Calculated results with some random noise added

zinc-blende GaAs, Si_As-Zn_Ga | approximate HSE06 | binding energy (positive if they attract) (Si_As(-1) + Zn_Ga(-1) + 2 h⁺ → Si_As–Zn_Ga(0)) 0.23 eV